Estimated by a model fitted to DFT

* bcc lithium(100)/rhombohedral PdCoO2(0001): ML-estimated r2SCAN+rVV10 work of separation 4.93 J/m²
* cubic PtSn2(111)/Ruddlesden-Popper Ca3Ti2O7(100): ML-estimated r2SCAN+rVV10 (remark: this method failed a lab check: work of separation) work of separation 0.83 J/m²
* P4/mbm Ta3B2(110) on P63/mmc Na3P(0001): ML-estimated r2SCAN+rVV10 (remark: this method failed a lab check: work of separation) work of separation 1.68 J/m²
* hexagonal boron nitride (0001)/cubic cadmium telluride (100): ML-estimated r2SCAN+rVV10 work of separation 0.26 J/m²
* cubic YIr2(100)/tetragonal germanium dioxide (100): ML-estimated r2SCAN+rVV10 (remark: this method failed a lab check: work of separation) work of separation 1.95 J/m²
* Cmcm SrSn(010) on P63/mmc Co(0001): ML-estimated r2SCAN+rVV10 work of separation 1.67 J/m²
* CsCl-type LiTl(111)/hexagonal aluminum diboride (10-11): ML-estimated r2SCAN+rVV10 work of separation 1.48 J/m²
* rhombohedral arsenic(0001)/orthorhombic germanium monosulfide (100): ML-estimated r2SCAN+rVV10 (remark: this method failed a lab check: work of separation) work of separation 0.35 J/m²
* Cmce P(010) on Fm-3m MgSe(100): ML-estimated r2SCAN+rVV10 work of separation 0.31 J/m²
* antifluorite diiridium phosphide (110)/tetragonal copper indium sulfide (110): ML-estimated r2SCAN+rVV10 (remark: this method failed a lab check: work of separation) work of separation 1.89 J/m²
* kagome CoSn(0001)/trigonal V6C5(0001): ML-estimated r2SCAN+rVV10 work of separation 5.32 J/m²
* Fm-3m SrF2(111) on Pnma TaVO5(010): ML-estimated r2SCAN+rVV10 work of separation 0.45 J/m²
* orthorhombic LaOS(111)/β-PbF2(111): ML-estimated r2SCAN+rVV10 work of separation 0.66 J/m²
* P63/mmc Zr2N2S(0001) on Fm-3m PbS(111): ML-estimated r2SCAN+rVV10 work of separation 0.44 J/m²
* hexagonal Zr5Si3(10-10)/orthorhombic Si2CN4(100): ML-estimated r2SCAN+rVV10 (remark: this method failed a lab check: work of separation) work of separation 2.46 J/m²
* hexagonal magnesium diboride (10-11)/WC-type molybdenum phosphide (0001): ML-estimated r2SCAN+rVV10 work of separation 4.72 J/m²